Predictions of a model fitted to DFT for possibly hypothetical materials:

## Y3Cu4Ga2 (space group C2/m, no. 12)
ML-r²SCAN results
volume-specific absorption cross-section σ_abs/V of a small sphere in H₂O (400–700 nm): 30.1 μm²/μm³

## Ba13Ag2AsPd2Pt3 (space group P6/mmm, no. 191)
ML-r²SCAN results
volume-specific absorption cross-section σ_abs/V of a small sphere in H₂O (400–700 nm): 27.5 μm²/μm³

## BaCoRuB2 (space group I-4m2, no. 119)
ML-r²SCAN results
volume-specific absorption cross-section σ_abs/V of a small sphere in H₂O (400–700 nm): 15.4 μm²/μm³

## Ga8HgO4 (space group P-4m2, no. 115)
ML-r²SCAN results
volume-specific absorption cross-section σ_abs/V of a small sphere in H₂O (400–700 nm): 14.1 μm²/μm³

## Ba3Ge5 (space group P-62m, no. 189)
ML-r²SCAN results
volume-specific absorption cross-section σ_abs/V of a small sphere in H₂O (400–700 nm): 11.5 μm²/μm³

## Ba2CuN2 (space group I4/mmm, no. 139)
ML-r²SCAN results
volume-specific absorption cross-section σ_abs/V of a small sphere in H₂O (400–700 nm): 9.0 μm²/μm³

## CaNi6Si3Te (space group P-6m2, no. 187)
ML-r²SCAN results
volume-specific absorption cross-section σ_abs/V of a small sphere in H₂O (400–700 nm): 18.6 μm²/μm³

## Sc4RhTe2S (space group P2/m, no. 10)
ML-r²SCAN+rVV10 results
volume-specific absorption cross-section σ_abs/V of a small sphere in H₂O (400–700 nm): 11.9 μm²/μm³

## CuAl3 (space group Pm-3m, no. 221)
ML-r²SCAN results
volume-specific absorption cross-section σ_abs/V of a small sphere in H₂O (400–700 nm): 5.41 μm²/μm³

## SrCa2Zn2Ge2 (space group R-3m, no. 166)
ML-r²SCAN results
volume-specific absorption cross-section σ_abs/V of a small sphere in H₂O (400–700 nm): 13.0 μm²/μm³

## La2Pd2Zn15 (space group R-3m, no. 166)
ML-r²SCAN results
volume-specific absorption cross-section σ_abs/V of a small sphere in H₂O (400–700 nm): 15.7 μm²/μm³

## MgCu2Zn2 (space group Pmmn, no. 59)
ML-r²SCAN results
volume-specific absorption cross-section σ_abs/V of a small sphere in H₂O (400–700 nm): 19.3 μm²/μm³

## TiZnGa2 (space group P4/mmm, no. 123)
ML-r²SCAN results
volume-specific absorption cross-section σ_abs/V of a small sphere in H₂O (400–700 nm): 10.5 μm²/μm³

## Ni4Zn2Si (space group P1, no. 1)
ML-r²SCAN results
volume-specific absorption cross-section σ_abs/V of a small sphere in H₂O (400–700 nm): 21.2 μm²/μm³

## Ba2MgAu3Te4 (space group P-4m2, no. 115)
ML-r²SCAN+rVV10 results
volume-specific absorption cross-section σ_abs/V of a small sphere in H₂O (400–700 nm): 9.7 μm²/μm³

## ScWIrAl (space group F-43m, no. 216)
ML-r²SCAN results
volume-specific absorption cross-section σ_abs/V of a small sphere in H₂O (400–700 nm): 10.1 μm²/μm³

## Sc2Sn5 (space group R-3m, no. 166)
ML-r²SCAN results
volume-specific absorption cross-section σ_abs/V of a small sphere in H₂O (400–700 nm): 11.7 μm²/μm³

## Cu2CrF6 (space group Pnnm, no. 58)
ML-r²SCAN+U results
volume-specific absorption cross-section σ_abs/V of a small sphere in H₂O (400–700 nm): 3.02 μm²/μm³

## AgAuIn (space group P63/mmc)
ML-r²SCAN results
volume-specific absorption cross-section σ_abs/V of a small sphere in H₂O (400–700 nm): 13.8 μm²/μm³

## La3Zn2In4Ag10 (space group P-3m1, no. 164)
ML-r²SCAN results
volume-specific absorption cross-section σ_abs/V of a small sphere in H₂O (400–700 nm): 23.4 μm²/μm³

## HfTiGaC (space group P-6m2, no. 187)
ML-r²SCAN results
volume-specific absorption cross-section σ_abs/V of a small sphere in H₂O (400–700 nm): 14.3 μm²/μm³

## Li4Zn2Al5 (space group P-1, no. 2)
ML-r²SCAN results
volume-specific absorption cross-section σ_abs/V of a small sphere in H₂O (400–700 nm): 8.99 μm²/μm³

## YCu9Si2 (space group P4/mmm, no. 123)
ML-r²SCAN results
volume-specific absorption cross-section σ_abs/V of a small sphere in H₂O (400–700 nm): 22.1 μm²/μm³

## MgZnPd2 (space group Fm-3m)
ML-r²SCAN results
volume-specific absorption cross-section σ_abs/V of a small sphere in H₂O (400–700 nm): 31.1 μm²/μm³

## CaCu2Sn10 (space group Fmmm, no. 69)
ML-r²SCAN results
volume-specific absorption cross-section σ_abs/V of a small sphere in H₂O (400–700 nm): 8.71 μm²/μm³

## SrMgPd2 (space group P4/mmm)
ML-r²SCAN results
volume-specific absorption cross-section σ_abs/V of a small sphere in H₂O (400–700 nm): 31.5 μm²/μm³

## Sr2Au5Zn5 (space group Amm2, no. 38)
ML-r²SCAN results
volume-specific absorption cross-section σ_abs/V of a small sphere in H₂O (400–700 nm): 23.4 μm²/μm³

## Sc9Nb14Ga2FeW (space group Cmmm, no. 65)
ML-r²SCAN results
volume-specific absorption cross-section σ_abs/V of a small sphere in H₂O (400–700 nm): 14.7 μm²/μm³

## Y2ZrIn3Pd2Rh2 (space group Pc, no. 7)
ML-r²SCAN results
volume-specific absorption cross-section σ_abs/V of a small sphere in H₂O (400–700 nm): 15.6 μm²/μm³

## Na2Zn2Al (space group Immm)
ML-r²SCAN results
volume-specific absorption cross-section σ_abs/V of a small sphere in H₂O (400–700 nm): 18.3 μm²/μm³

## TmMg3Ga6Rh4 (space group P2/m, no. 10)
ML-r²SCAN results
volume-specific absorption cross-section σ_abs/V of a small sphere in H₂O (400–700 nm): 17.4 μm²/μm³

## Ra3Sc15Ga9Ag6Pd2 (space group Immm, no. 71)
ML-r²SCAN results
volume-specific absorption cross-section σ_abs/V of a small sphere in H₂O (400–700 nm): 18.5 μm²/μm³